Estimates from a network trained on simulations for materials that may not exist:

With ML-r2SCAN with HSE06's shift, we obtain for amorphous Ge61Ba39 oxide (remark: a learned potential made the glass; this method failed a lab check) an estimated optical gap E_opt from Tauc extrapolation of 4.52 eV.

With ML-r2SCAN+rVV10, we obtain for melt-quenched amorphous BLaBiOx (B:La:Bi = 68:25:7) (remark: a learned potential made the glass) a density ρ of 4.27 g/cm³.

Calculations on BaLaCuTeSe2 (#62) with ML-r2SCAN+rVV10 yield a Tr(κL)/3 of the isotopically pure material at 300 K (BTE, r2SCAN functional) of 1.39 W/(m K).

Calculations on an a-Ge0.8Si0.2O1.22N0.52 gate dielectric on SiGe3 with ML-r2SCAN with hybrid band edges (remark: a learned potential made the glass; this method failed a lab check) yield an electron barrier height of 1.21 eV.

Calculations on P solute in Ni at 800 K with ML-r²SCAN yield a grain-boundary segregation free energy ΔG_seg of -1.01 eV.

With ML-HSEsol, we obtain for Sr4BeZnTe6 (#15) (remark: without LO-TO splitting) an ω_max(Γ) of 413 1/cm.

Calculations on In0.5Al0.3125Ga0.1875As/In0.375Al0.625As0.6875Sb0.3125 on InP(110) with ML-HSE06 with spin–orbit coupling (remark: this method failed a lab check) yield a VBO (In0.5Al0.3125Ga0.1875As relative to In0.375Al0.625As0.6875Sb0.3125) of -0.30 eV.

Calculations on substitutional phosphorus on the sulfur site in Li3InS3 (#62) with ML-r2SCAN with HSE06 band edges (remark: further charges may be stable) yield a donor level (+1/0) above Ev of 1.22 eV.

Calculations on amorphous Al40Mn31Ba29 oxide with ML-r2SCAN+rVV10 (remark: a learned potential made the glass) yield a density ρ of 4.42 g/cm³.

Calculations on La3Pt3Mg (#63) with ML-r²SCAN yield a shear modulus of elasticity of 19.8 GPa.

Calculations on KIF8 (P4/nmm) with ML-r²SCAN yield an estimated band gap Eg of 2.98 eV.

With an ML model of a dielectric-dependent hybrid with spin–orbit coupling, we obtain for the lead hafnate/potassium tantalate heterojunction on SrTiO3(001) (remark: this method failed a lab check) a VBO (PbHfO3 relative to KTaO3) of 1.10 eV.

Calculations on the InxGa1−xP (x = 0.5)/indium phosphide heterojunction on InP(110) with ML-HSE06 with spin–orbit coupling (remark: this method failed a lab check) yield a VBO (In0.5Ga0.5P relative to InP) of 0.16 eV.

Calculations on Sc20Sn6Ge5Te12 (#166) with ML-r²SCAN yield a free-carrier plasma frequency of 1.84 eV.

With ML-r2SCAN+rVV10, we obtain for NaCu2RuBr8 (P-1) a formation energy of -0.60 eV/atom.

Calculations on the β-(AlxGa1−x)2O3 (x = 0.25)/β-AlxIn1−xGaO3 (x = 0.5) heterojunction on β-Ga2O3(−201) with an ML model of a dielectric-dependent hybrid with spin–orbit coupling (remark: this method failed a lab check) yield a CBO (β-Al0.5In0.5GaO3 relative to β-Al0.5Ga1.5O3) of -0.24 eV.

With ML-r²SCAN, we obtain for CsTlGa2Cl8 (#148) an electronic part of the relative permittivity at the r²SCAN level of 2.79.

With ML-r2SCAN+D3, we obtain for amorphous As35Sb17Ga48 (remark: a learned potential made the glass) a formation energy of -0.30 eV/atom.

Calculations on the Al0.6875Ga0.3125As0.1875Sb0.8125/AlxGa1−xSb (x = 0.4375) heterojunction on InP(110) with ML-HSE06 with spin–orbit coupling (remark: this method failed a lab check) yield a VBO (Al0.6875Ga0.3125As0.1875Sb0.8125 relative to Al0.4375Ga0.5625Sb) of -0.27 eV.

With ML-r2SCAN with HSE06 band edges, we obtain for substitutional tin on the arsenic site in LaAs2 (#9) (in the growth that favours it most) (remark: further charges may be stable) a defect formation energy E^f for a mid-gap Fermi level of 1.12 eV.

With ML-r²SCAN, we obtain for a neutral oxygen vacancy in La2Pt2O7 (#227) (O-rich) a formation enthalpy of 2.91 eV.

With ML-r2SCAN+rVV10, we obtain for amorphous Zr83Al17 oxide (remark: a learned potential made the glass) a density ρ of 5.21 g/cm³.

With ML-r²SCAN, we obtain for the Ir_Pt + Pt_Ir antisite pair in V2IrPt8 (#157) (charge: 0) a close anti-site pair energy of -0.18 eV.

Calculations on Ac4Tb2Sn3F6 (#1) with ML-r2SCAN+rVV10 yield a hole effective mass mh* of 0.73 mₑ.